# ML estimates for possibly hypothetical materials

| Formula | Method | Remark | ε_s |
|---|---|---|---|
| non-crystalline H₀.₆₄C₀.₁₆N₀.₁₂B₀.₀₈ (density 2.721 g/cm³) | ML-r²SCAN | a learned potential made the glass | 6.87 |
| non-crystalline B₂O₃-HfO₂-SiO₂ (25 mol% HfO₂ and 18.8 mol% SiO₂, balance B₂O₃) | ML-r²SCAN | a learned potential made the glass | 5.26 |
| amorphous Bi54Al46 oxide | ML-r²SCAN | a learned potential made the glass | 17.6 |
| non-crystalline P₀.₇₁Hf₀.₂₉OxNy (N/(N+O) = 0.32) | ML-r²SCAN | a learned potential made the glass | 8.3 |
| non-crystalline Zr₀.₈Al₀.₂OxNy (N/(N+O) = 0.12) | ML-r²SCAN | a learned potential made the glass | 22.4 |
| non-crystalline HfO₂-Ta₂O₅-BaO-SrO (17.5 mol% BaO, 9.3 mol% Ta₂O₅ and 6.6 mol% SrO, balance HfO₂) | ML-r²SCAN | a learned potential made the glass | 16.9 |
| amorphous K71Ni29 oxide | ML-r²SCAN | a learned potential made the glass | 10.1 |
| amorphous Ti44Sc30Hf26 oxide | ML-r²SCAN | a learned potential made the glass | 23.8 |
| amorphous Si71Ta29 oxide | ML-r²SCAN | a learned potential made the glass | 6.31 |
| non-crystalline Al₀.₈₅Ta₀.₁₂La₀.₀₃O₁.₆₂ | ML-r²SCAN | a learned potential made the glass | 10.4 |
| non-crystalline Mg₀.₆₈Zn₀.₃₂O | ML-r²SCAN | a learned potential made the glass | 10.5 |
| non-crystalline Ge₁₀Sb₂₁Se₅₉Sn₁₀ | ML-r²SCAN | a learned potential made the glass | 24.3 |
| non-crystalline Ga₂O₃-ZrO₂ (49.6 mol% ZrO₂, balance Ga₂O₃) | ML-r²SCAN | a learned potential made the glass | 14.9 |
| non-crystalline La₀.₆₄Al₀.₃₆O₁.₅ | ML-r²SCAN | a learned potential made the glass | 20.0 |
| non-crystalline Si₀.₅₂Al₀.₄₈OxNy (N/(N+O) = 0.58) | ML-r²SCAN | a learned potential made the glass | 8.6 |
| amorphous Sb27Si23Se39Y11 | ML-r²SCAN | a learned potential made the glass | 17.1 |